Surrogate-model predictions

| Crystal | Symmetry | System | Theory | Ionization potential [eV] |
|---|---|---|---|---|
| aluminum chloride | C2/m | (010)-oriented surface, from the bulk band edges | ML-HSE06 hybrid DFT | 9.86 |
| NaSrCrO4 | P2_1/m | (10-1)-oriented surface, from the bulk band edges | ML-HSE06 hybrid DFT | 5.14 |
| Sr5V4O15 | P-3c1 | (0001) surface, from the bulk band edges | ML-r2SCAN meta-GGA | 5.30 |
| CaSi2Lu2O8 | P-1 | (1-10)-oriented surface, from the bulk band edges | ML-HSE06 hybrid DFT | 7.58 |
| ordered Mg0.5Zn0.5Te | Pmn2_1 | (100)-oriented surface, from the bulk band edges | ML-HSE06 hybrid DFT | 5.98 |
| Li3NpPu2S6 | C2/m | (001)-oriented surface, from the bulk band edges | ML-r2SCAN meta-GGA | 3.42 |
| Ba2Sc2Se5 | C2/c | (001)-oriented surface, from the bulk band edges | ML-HSE06 hybrid DFT | 4.99 |
| Li7ZnGa7Se14S2 | I-42d | (102)-oriented surface, from the bulk band edges | ML-r2SCAN meta-GGA | 6.14 |
| GaAlCrF6 | C2 | (130) surface, from the bulk band edges | ML-HSE06 hybrid DFT | 6.14 |
| C7H5N3OS | P2_1/c | (011)-oriented surface, from the bulk band edges | ML-HSE06 hybrid DFT | 6.18 |
| NaAcOSe | P4/nmm | (001)-oriented surface, from the bulk band edges | ML-HSE06 hybrid DFT | 4.37 |
| Zn2MnSnO6 | P21/m | (101) surface, from the bulk band edges | ML-r2SCAN meta-GGA | 6.73 |